Compound, Space group, Case, Functional, Remark, Result
RbNbCl4·2H2O, C2/c, -, ML-r2SCAN+U, without LO-TO splitting, maximum zone-center phonon frequency (no LO-TO splitting) 3558 cm-1
Ac2TeTi2O8, Pmn21, -, "ML-HSE06, on the structure from r2SCAN+U", -, ε_∞ 4.5
interface of SrTiO3 with K0.5Ag0.5Nb0.75Sb0.25O3 on a (001) BaTiO3 substrate, -, -, an ML model of a dielectric-dependent hybrid + spin-orbit coupling, this method failed a lab check, conduction band step from the first layer to the second layer -0.5 eV
Al3Fe5MnW2Ti, I-4m2, -, ML-r2SCAN, -, CBM effective mass 0.6 m₀
YGa in contact with Ga2AsP(110), -, -, ML-r2SCAN, -, interfacial energy per unit area (γ_int) -0.5 J m-2
(110) SrVAs2O8 surface, C2/m, from the bulk band edges, ML-HSE06, -, valence band maximum below the vacuum level 8.0 eV
amorphous Sb72Te26S2, -, -, ML-r2SCAN+rVV10, a learned potential made the glass, formation energy per atom (E_form) 0.1 eV per atom
Zn3OF4, P4bm, -, ML-r2SCAN+D4, -, bulk modulus B_0 124 GPa
Ga2MgCaH2, P6/mmm, -, ML-r2SCAN, -, heat of formation -0.4 eV per atom
(001) SnScNaO4 surface, Pnma, -, ML-r2SCAN, -, valence band maximum below the vacuum level 6.2 eV
non-crystalline B0.58Mg0.37Zr0.05O1.34, -, -, ML-r2SCAN with HSE06's shift, a learned potential made the glass; this method failed a lab check, predicted Tauc gap 6.1 eV
(100) SnSc2Y surface, Cmcm, -, ML-r2SCAN, -, γ_surf 1.2 J m-2
Zn (zinc), I4/mmm, dilute Ir impurity, ML-r2SCAN, -, heat of solution ΔH_sol from the pure element -0.5 eV
NiCuAu, Cmcm, -, ML-r2SCAN, -, electrical resistivity at 300 K 7 micro-ohm cm
(10-2) C4F6Al2O6 surface, P21/c, from the bulk band edges, ML-r2SCAN+U+rVV10, -, valence band maximum below the vacuum level 9.1 eV
GaBa2O3, Cmc21, -, ML-r2SCAN, -, G-modulus 27 GPa